Estimated by a model fitted to DFT

Task: estimate the ML-r2SCAN+rVV10 result for R-3 barium hexafluorostannate (10-10) covered by R-3c lanthanum aluminate (01-12).
Answer: work of separation 0.86 J/m2

Q: What does ML-r2SCAN+rVV10 give for Ga(010) on BeAl2O4(101) (olivine structure) (remark: this method failed a lab check: a work of adhesion's change between two substrates)?
A: The work of separation is 0.89 J/m2.